Learned estimates of DFT results for materials that may not exist (not first-principles results).

compound & method & remark & electron barrier [eV] \\
\hline
Ni3Sn4 on BP (001) & ML-r²SCAN with HSE06 band edges & this method failed a lab check & 1.28 \\
ScNi2 on GaN (000-1) & ML-r²SCAN with HSE06 band edges & this method failed a lab check & 0.32 \\
Ti3Au on AlGaN2 (10-10) & ML-r²SCAN with HSE06 band edges & this method failed a lab check & 1.44 \\
PtSn4 on Si(001) & ML-r²SCAN with HSE06 band edges & this method failed a lab check & 0.63 \\
Mo3Ga on Ga2AsSb(110) & ML-r²SCAN with HSE06 band edges & this method failed a lab check & 0.08 \\
YB12 on ZnS(001) & ML-r²SCAN with HSE06 band edges & this method failed a lab check & 0.91 \\
Lu3Si5 on 6H-SiC (0001) & ML-r²SCAN with HSE06 band edges & this method failed a lab check & 0.98 \\
NbB2 on Si(111) & ML-r²SCAN with HSE06 band edges & this method failed a lab check & 0.51 \\
ScH2 on Ge (110) & ML-r²SCAN with HSE06 band edges & this method failed a lab check & 0.51 \\
NiBi2 on Ga2AsSb (001) & ML-r²SCAN with HSE06 band edges & this method failed a lab check & 0.19 \\
Cr3Si on ZnO (10-10) & ML-r²SCAN with HSE06 band edges & this method failed a lab check & -0.04 \\
PdSb on Si (111), with segregated P & ML-r²SCAN with HSE06 band edges & this method failed a lab check & 0.43 \\
YH2 on AlGaN2(0001) & ML-r²SCAN with HSE06 band edges & this method failed a lab check & 0.80 \\
Gd3Si5 on AlAs (110) & ML-r²SCAN with HSE06 band edges & this method failed a lab check; 4f levels left out & 0.78 \\
ScIr on InGaAs2 (001) & ML-r²SCAN with HSE06 band edges & this method failed a lab check & -0.25 \\
PdGe on GaN(10-10) & ML-r²SCAN with HSE06 band edges & this method failed a lab check & 1.18 \\